| formula | symmetry | theory | K_0 [GPa] |
|---|---|---|---|
| Mo1 Nb1 W2 | Immm | ML-r2SCAN | 272 |